Estimates, from a fitted model

Columns: ML-estimated band gap [eV]; ML-estimated thermal expansion coefficient α [10⁻⁶/K]
TlLaSe₂: 1.88, 14
Ce₀.₉Pr₀.₁Ti₃O₇ (P2₁/m, no. 11): 1.45, 10
Li0.9Zn0.1Ge1.91Ga0.09N3 (Cmc21): 3.72, 6.4
Ba₁.₆Mg₀.₄CrAsSe₅: 1.12, 15
CaMgBeN₂: 3.40, 10
Gd3BS3Te3: 1.21, 13
Cs₂ZnSn₃S₈: 2.77, 18
BAs0.6N0.4: 1.47, 4.7